Machine-learning estimates, not calculations

A fluorine-for-oxygen substitution neighboring a rhenium-for-hafnium substitution (F_O–Re_Hf) in m-HfO2 was studied in ML-HSE06 hybrid DFT (remark: shallow levels aren't counted), where its (−/0) level relative to the valence band maximum equals 4.7 eV.